# Properties predicted by machine learning

ML-r2SCAN gives PbNa2SeS6 [Pnn2] an average electron effective mass of 0.90 mₑ.
ML-r2SCAN predicts that K2IrO5 [Imm2] has an average electron effective mass of 6.6 mₑ.
ML-r2SCAN+rVV10 gives Rb2ThBr8 [C2/m] an average electron effective mass of 7.8 mₑ.
ML-r2SCAN gives Nb8In7KF48 [R-3] an average electron effective mass of 26.2 mₑ.
ML-r2SCAN+rVV10 gives C7H13O8N [P1] an average electron effective mass of 7.7 mₑ.
ML-r2SCAN predicts that CrOI [C2/m] has an average electron effective mass of 1.66 mₑ.
ML-r2SCAN+rVV10 gives Cu3K2FrAs2 [R-3m] an average electron effective mass of 0.32 mₑ.
ML-r2SCAN gives NpLuBa2O6 [Fm-3m] an average electron effective mass of 18.3 mₑ.
ML-r2SCAN+rVV10 predicts that K2MnCuCl5 [P-1] has an average electron effective mass of 0.95 mₑ.
ML-r2SCAN+rVV10 gives Tl2PbI2Cl2 [I4/mmm] an average electron effective mass of 0.37 mₑ.
ML-r2SCAN+rVV10 predicts that B10H8O5 [Cmm2] has an average electron effective mass of 3.0 mₑ.
ML-r2SCAN gives MgSe [Pbca] an average electron effective mass of 0.235 mₑ.
ML-r2SCAN+U gives NbCrMn2O6 [R3] an average electron effective mass of 3.7 mₑ.
ML-HSE06 with spin-orbit coupling where it matters, over all directions gives C13H9Cu2IN4 [P2_1/m] (carriers: electrons) an average electron effective mass of 3.4 mₑ.
ML-r2SCAN+rVV10 predicts that Re22Br16N2O14 [Pccn] has an average electron effective mass of 7.9 mₑ.
ML-r2SCAN+rVV10 gives Cr4Ba2SiSe10 [P-1] an average electron effective mass of 2.8 mₑ.
ML-r2SCAN+rVV10, without spin-orbit coupling, over all directions predicts that RuTlTaN2O10 [P-1] has an average electron effective mass of 5.2 mₑ.
ML-r2SCAN gives ordered Mg0.5Cd0.5PuO4 [Cmmm] an average electron effective mass of 4.0 mₑ.
ML-r2SCAN+U gives VCu23O24 [P-1] an average electron effective mass of 4.0 mₑ.
ML-r2SCAN+U predicts that CsMoS2O8 [P-3] has an average electron effective mass of 9.8 mₑ.
ML-r2SCAN gives Tl3Lu2AlCl18 [P3m1] an average electron effective mass of 0.73 mₑ.
ML-r2SCAN gives Hf3AlN5 [Pnma] an average electron effective mass of 0.60 mₑ.
ML-r2SCAN+rVV10 predicts that S4H6CoN14 [R3] has an average electron effective mass of 25.3 mₑ.
ML-r2SCAN+rVV10 predicts that Rb2CsSbBr6 [P2_1/c] has an average electron effective mass of 1.61 mₑ.
ML-r2SCAN+rVV10 gives AcLi2CsSb2 [P-3m1] an average electron effective mass of 0.55 mₑ.
ML-r2SCAN gives Sr6La4Sb3Te2Ir3O22 [P2_1/m] an average electron effective mass of 0.98 mₑ.
ML-r2SCAN predicts that IrRbK2O4 [I-4m2] has an average electron effective mass of 5.9 mₑ.
ML-r2SCAN+U gives LiNiF6 [R-3m] an average electron effective mass of 5.8 mₑ.
ML-r2SCAN predicts that Ba2BiSbO6 [C2] has an average electron effective mass of 0.45 mₑ.
ML-r2SCAN+rVV10 gives C8H4BrNO3 [Pna2_1] an average electron effective mass of 6.4 mₑ.
ML-r2SCAN predicts that Nb2CaKO6F [Immm] has an average electron effective mass of 0.67 mₑ.
ML-r2SCAN predicts that Y3O4Br [Cmcm] has an average electron effective mass of 0.49 mₑ.